Properties predicted by machine learning (not calculations):

[ML-r²SCAN+rVV10] C6H15PO4 in P-3: hole effective mass m_p* = 11 m₀
[ML-r²SCAN] RuZr in P3: estimated VBM–CBM gap = 0.0 eV
[ML-r²SCAN+rVV10] Ag (001) in contact with NaTaO3 (001) (remark: this method failed a lab check): ideal work of separation = 0.6 J/m^2
[ML-r²SCAN] YWN2 in Pnma: E_form = -1.2 eV per atom
[ML-r²SCAN] Ti3Rh on amorphous ZrO2 with 4.5 O/nm² between them (remark: a learned potential made the glass; this method failed a lab check): effective gate work function φ_m,eff = 3.7 eV
[ML-r²SCAN] Zr5C2(0 0 1) surface in C2/c: electron work function = 3.2 eV
[ML-r²SCAN] ZrIr7N16O56(1 1 0) surface in C2/c: surface energy = 0.3 J/m^2
[ML-r²SCAN] Ag2CuAlF6(4 0 -1) surface in C2/m: ionization potential (IP) = 5.7 eV
[an ML model of a dielectric-dependent hybrid + SOC] KTaxSb1−xO3 (x = 0.5)/Sr0.5Pb0.5Hf0.75Ge0.25O3 heterojunction (substrate: LSAT(001)) (remark: this method failed a lab check): conduction band offset E_c(second layer) − E_c(first layer) = 0.0 eV
[ML-r²SCAN, quasi-harmonic to first order] Lu2MgO4 in Cmcm: mean linear thermal expansion coefficient at 300 K from r2SCAN = 10 ppm/°C
[ML-r²SCAN+rVV10] Pm-3m SrTiO3(110) on P213 RuGe(100) (remark: this method failed a lab check): ideal work of separation = 1.2 J/m^2
[ML-r²SCAN+rVV10] 1T-TaS2 contact to single-layer PtS2: unrelaxed work of adhesion = 0.3 J/m^2
[ML-r²SCAN] RbPaTiO5 in C2/c: hole effective mass m_p* = 2.4 m₀
[ML-r²SCAN+rVV10] Zr0.41Ti0.31Ba0.28O1.72 glass (remark: a learned potential made the glass): energy of formation = -3.5 eV per atom
[ML-r²SCAN] Ta(I) alloy at 450 K: intergranular segregation free energy = -1.3 eV
[ML-r²SCAN with HSE06 band edges] Hf3TiO8 in P-1, interstitial H (remark: further charges may be stable): trap level E_t − E_v (+/0) = 3.6 eV
[ML-r²SCAN] Ba2NBr in R-3m: bulk modulus K = 41 GPa
[ML-r²SCAN] Fr2AgAs in Cmcm, temperature: 300: lattice contribution to the thermal conductivity at 300 K (directional average, single isotope per element, r2SCAN + BTE) = 0.6 W m⁻¹ K⁻¹
[ML-HSE06 + SOC] HgxCd1−xS (x = 0.4375)/MgSe1−xTex (x = 0.0625) heterojunction (substrate: InP(001)) (remark: this method failed a lab check): valence band offset E_v(first layer) − E_v(second layer) = 0.2 eV
[ML-r²SCAN+rVV10 with HSE06 band edges] HfSiS contact to single-layer MoTe2 (remark: this method failed a lab check): electron Schottky barrier = 1.0 eV
[ML-r²SCAN] crystalline OsRu electrode on a-HfSiO4 (remark: a learned potential made the glass): unrelaxed W_sep = 0.9 J/m^2
[ML-r²SCAN+rVV10] orthorhombic perovskite LaCrO3 (110) on γ-Ca2GeO4 (010) (remark: this method failed a lab check): ideal work of separation = 1.9 J/m^2
[ML-r²SCAN] TlYSe2 in R-3m: r2SCAN high-frequency relative permittivity = 7.3
[ML-r²SCAN] Lu4B3N4 in P-1: estimated VBM–CBM gap = 0.0 eV